Values estimated by a neural network for known or invented materials

According to ML-HSE06, Fr2Tl8Al10HfGe9O40 in P1 has an electronic part of the relative permittivity (ε_el) of 2.9. According to ML-r2SCAN+rVV10 with HSE06 band edges, monolayer α-In2Se3 (octahedral In down) on VTe2 (remark: this method failed a lab check) has a Schottky barrier Φ_n of -0.2 eV. At the ML-r2SCAN+rVV10 level, Hf0.61Si0.23Ta0.16O1.196N0.589 glass (remark: a learned potential made the glass) shows a ΔE_form of -2.7 eV atom⁻¹. According to ML-HSE06, KS6(P3O10)(P2O7)2 in P21/m, No. 11 has a predicted band gap of 5.1 eV. According to ML-r2SCAN+rVV10 with HSE06 band edges, Al2O3 (01-12) [R-3c] on a MgO (100) [Fm-3m] substrate has a VBO (Al2O3 − MgO) of -0.2 eV. According to ML-r2SCAN, Nd2Ge3O9 in P-1, No. 2 has a modulus of rigidity of 63 GPa. At the ML-r2SCAN level, Ca3CoN3 in P63/m, No. 176 shows an E_form of -0.8 eV atom⁻¹. According to ML-r2SCAN+rVV10, In7SbSe20 in Cm, No. 8 has an effective hole mass of 2.0 m0. According to ML-r2SCAN with HSE06 band edges, ZrPt3 on AlN(000-1) (remark: this method failed a lab check) has a Schottky barrier Φ_n of 2.6 eV. At the ML-r2SCAN level, the P_Mg–Mg_P double antisite in Mg23MoP6W3 in Fm-3m, No. 225 (charge: 0) shows a close anti-site pair energy of 2.1 eV. At the ML-r2SCAN+rVV10 level, Pt (110) [Fm-3m]/Si2CN4 (100) [Aea2] (remark: this method failed a lab check) shows a work of separation of 1.8 J/m². According to ML-r2SCAN, the ZnS (001)/ScAs interface has an interfacial energy of -0.2 J/m². At the ML-HSE06 level, Rh2Mo3O12 in Ia-3d, No. 230 shows a predicted band gap of 3.0 eV. At the ML-r2SCAN level, ScZrGe in P-62m shows an E_form of -0.8 eV atom⁻¹. At the ML model of a dielectric-dependent hybrid with spin–orbit coupling level, the β-AlGaO3–β-Ga0.5Al1.5O3 heterointerface, strained to β-Ga2O3 (010) (remark: this method failed a lab check) shows a VBO (β-AlGaO3 − β-Al1.5Ga0.5O3) of 0.1 eV. At the ML-r2SCAN level, K2BO2(OH) in Pnma shows an E_form of -2.0 eV atom⁻¹. At the ML-RPBE level, a (21-31)-oriented Sc4Zr3MoN8 surface in R-3m, No. 166 shows a ΔE_H (RPBE) of -0.6 eV. At the ML-r2SCAN+rVV10 with HSE06 band edges level, AlSb (110) [F-43m] on a Sr3GeO (010) [Pnma] substrate shows a VBO (AlSb − Sr3GeO) of -0.7 eV. According to ML-r2SCAN+rVV10 with HSE06 band edges, Fd-3m HfW2(111) on P42/nmc Zn3P2(001) (remark: this method failed a lab check) has a Schottky barrier Φ_n of 0.8 eV. According to ML-r2SCAN, averaged at 300 K, over all directions, Ac2Ge2O7 in Fd-3m, No. 227 has an average effective mass of holes of 2.1 m0. At the ML-r2SCAN level, La17Y2Si19Ni7Rh14 in C2, No. 5 shows a plasma frequency ω_p of 1.7 eV. According to ML-r2SCAN+rVV10 with HSE06 band edges, Pd (111) on a rock salt-structured KCl (001) substrate has a Schottky barrier Φ_n of 3.1 eV. At the ML-r2SCAN level, a (100)-oriented WHfN2 surface in Imm2, No. 44 shows a γ_surf of 2.9 J/m². At the ML-r2SCAN with HSE06 band edges level, a N-on-O substitution (N_O) in HfZrO4 in P21, No. 4 (remark: further charges may be stable) shows a (-1/0) acceptor level above the valence band of 2.2 eV.